Machine-learning estimates, not calculations

ML-estimated r²SCAN+rVV10 gives tetragonal niobium phosphide (001) on an orthorhombic lanthanum yttrium oxide (100) substrate (remark: this method failed a lab check: work of separation) a work of separation of 2.44 J/m².